TaTi2In3Ge3 (I4mm) / ML-r2SCAN / small-sphere absorption in water over the 700–1350 nm range 3.87 μm²/μm³
SrMgZr2Sc (Fm-3m) / ML-r2SCAN / small-sphere absorption in water over the 700–1350 nm range 5.20 μm²/μm³
Y2ZrHfN4 (P2/m) / ML-r2SCAN / small-sphere absorption in water over the 700–1350 nm range 3.86 μm²/μm³
Ga6Fe4BiPd9Au2 (P4/mmm) / ML-r2SCAN / small-sphere absorption in water over the 700–1350 nm range 4.33 μm²/μm³
CuSn2Ge2Ir (Amm2) / ML-r2SCAN / small-sphere absorption in water over the 700–1350 nm range 3.68 μm²/μm³
LaTi (Cmcm) / ML-r2SCAN / small-sphere absorption in water over the 700–1350 nm range 3.42 μm²/μm³
BaCu2 (P6/mmm) / ML-r2SCAN / small-sphere absorption in water over the 700–1350 nm range 7.52 μm²/μm³
MnNi2ZnB (P4/mmm) / ML-r2SCAN / small-sphere absorption in water over the 700–1350 nm range 5.45 μm²/μm³
Sc2NbPd5 (Pbam) / ML-r2SCAN / small-sphere absorption in water over the 700–1350 nm range 5.47 μm²/μm³
Y2RhPd (P4/mmm) / ML-r2SCAN / small-sphere absorption in water over the 700–1350 nm range 6.73 μm²/μm³
TiZn22 (Fd-3m) / ML-r2SCAN / small-sphere absorption in water over the 700–1350 nm range 2.31 μm²/μm³
TaCoV2 (I-4m2) / ML-r2SCAN / small-sphere absorption in water over the 700–1350 nm range 3.23 μm²/μm³
Sr2Ni4PdGe3 (P-4m2) / ML-r2SCAN / small-sphere absorption in water over the 700–1350 nm range 6.51 μm²/μm³
Ca3Y4Al2Ag3O3 (P-3m1) / ML-r2SCAN / small-sphere absorption in water over the 700–1350 nm range 7.07 μm²/μm³
FeCu4Sn2Pd2S10 (P21/c) / ML-r2SCAN / small-sphere absorption in water over the 700–1350 nm range 8.8 μm²/μm³
Ba3Cu9GePd4Au5 (P1) / ML-r2SCAN / small-sphere absorption in water over the 700–1350 nm range 5.65 μm²/μm³